Values estimated by a neural network for real and hypothetical materials (not simulated directly).

According to ML-r2SCAN+rVV10, 2L-Al<sub>2</sub>Si<sub>4</sub>O<sub>11</sub> (remark: this method failed a lab check) has a work of separation of 0.24 J m-2.

According to ML-r2SCAN+rVV10, LiAuTiS<sub>3</sub> in Pnma, #62 has a bulk modulus of 49 GPa.

At the ML-DFT-r2SCAN level, a stack with a mixed oxide of lanthanum (50%) and vanadium (50%) between amorphous SiO<sub>2</sub> and amorphous HfO<sub>2</sub> (remark: a learned potential made the glass; this method failed a lab check; the HfO2 is largely crystalline) shows a V<sub>th</sub> shift of -0.39 V.

At the ML-r2SCAN and HSE06 level, Pb<sub>5</sub>Nb<sub>3</sub>O<sub>12</sub>F in P6<sub>3</sub>/m, #176 shows a clamped-ion dielectric permittivity ε(∞) of 4.3.

At the ML-r2SCAN+rVV10 level, Rh2InP2 in I4/mmm shows a predicted band gap E<sub>g</sub> of 0.0 eV.

According to ML-DFT-r2SCAN, ZnAgVO<sub>4</sub> in Pnma, #62 (calculated at 300 K) has an isotope-pure lattice thermal conductivity (LTC) of 1.3 W/m·K.

At the ML-DFT-HSE06 level, Ge<sub>21</sub>H<sub>19</sub>S<sub>3</sub>O<sub>4</sub> in P1, #1 shows a predicted band gap E<sub>g</sub> of 1.4 eV.

According to ML-DFT-HSE06, Ba<sub>4</sub>As<sub>2</sub>Te in Fd-3m, #227 has a predicted band gap E<sub>g</sub> of 1.7 eV.